Surrogate-model predictions

ML-predicted HSE gives a defect pair of Nb incorporated on the Ga sublattice and Sr incorporated on the Ga sublattice in gallium(III) nitride a binding energy E_b for neutral defects (isolated defects minus complex) of 2.78 eV.

surrogate HSE gives a defect pair of a Si-on-O antisite defect and Ta incorporated on the Hf sublattice in zircon-type hafnium orthosilicate (remark: shallow levels aren't counted) a (-2/-3) charge transition level above the VBM of 6.31 eV.

surrogate HSE gives a defect pair of a substitutional Si impurity and a Cr interstitial in germanium a binding energy E_b for Si_{Ge}[0] + Cr_{i}[+1] → (Si_{Ge}-Cr_{i})[+1] (isolated defects minus complex) of 0.09 eV.

ML-estimated HSE predicts that a defect pair of Ga incorporated on the P sublattice and Mg incorporated on the In sublattice in indium(III) phosphide has a binding energy E_b for Ga_{P}[+1] + Mg_{In}[-1] → (Ga_{P}-Mg_{In})[0] (isolated defects minus complex) of 0.68 eV.

ML-r²SCAN gives interstitial Si (Si_{i}) diffusion in tetragonal zirconium oxide [No. 137] (q=0) a migration barrier of 1.38 eV.

surrogate HSE predicts that a defect pair of As incorporated on the Si sublattice and a N interstitial in zinc-blende Si0.5Ge0.5 [No. 216] (an ordered alloy) has a binding energy E_b for neutral defects (isolated defects minus complex) of 1.1 eV.

ML-predicted HSE predicts that Be on Al's site next to Sn on Al's site in wurtzite AlN [P63mc] (remark: shallow levels aren't counted) has a (+1/0) charge transition level above the VBM of 0.46 eV.

ML-estimated HSE predicts that a defect pair of In incorporated on the La sublattice and a vacancy on the O sublattice in A-type lanthanum(III) oxide has a binding energy E_b for Fermi energy at the conduction band edge (isolated defects minus complex) of 0.18 eV.